Surrogate-model predictions

surrogate DFT-HSE06 gives Au on Si's site next to vanadium (V, which isn't a vacancy) on Si's site in 4H-SiC (P63mc) a binding energy (positive if they attract) (between neutral defects) of 1.11 eV.

surrogate DFT-HSE06 predicts that Li_i–Zr_Al in theta-Al2O3 has a binding energy (positive if they attract) (Zr_Al(+1) + Li_i(+1) → Zr_Al–Li_i(+2)) of -0.45 eV.

estimated DFT-HSE06 predicts that Li_i–Mg_Zr in monoclinic ZrO2 (P21/c, #14) has a binding energy (positive if they attract) (Mg_Zr(-2) + Li_i(+1) → Mg_Zr–Li_i(-1)) of 1.08 eV.

ML-predicted DFT-HSE06 predicts that C_i–Sn_Ga in monoclinic Ga2O3 has a binding energy (positive if they attract) (Sn_Ga(+1) + C_i(+2) → Sn_Ga–C_i(+3)) of -0.79 eV.

ML-estimated DFT-HSE06 gives Nb on Hf's site next to Ta on Hf's site in monoclinic HfO2 (P21/c) a binding energy (positive if they attract) (Nb_Hf(-1) + Ta_Hf(+1) → Nb_Hf–Ta_Hf(0)) of 0.33 eV.

estimated DFT-HSE06 predicts that Zr_B–Al_B in hexagonal BN has a binding energy (positive if they attract) (Al_B(0) + Zr_B(0) → Al_B–Zr_B(0)) of 0.58 eV.

surrogate DFT-HSE06 gives Y_Si–F_O in quartz (SiO2) (P3221, #154) a binding energy (positive if they attract) (Fermi level at the valence band's top) of 0.95 eV.

estimated DFT-HSE06 gives Si_Zn–I_O in ZnO a binding energy (positive if they attract) (between neutral defects) of -0.98 eV.

ML-estimated DFT-HSE06 gives Ti on Ge's site next to Zn on Ge's site in α-quartz GeO2 (P3121) a binding energy (positive if they attract) (Ti_Ge(0) + Zn_Ge(-1) → Ti_Ge–Zn_Ge(-1)) of 0.45 eV.

ML-estimated DFT-HSE06 predicts that O_i–Ta_In in bixbyite In2O3 has a binding energy (positive if they attract) (Ta_In(+2) + O_i(-2) → Ta_In–O_i(0)) of 2.27 eV.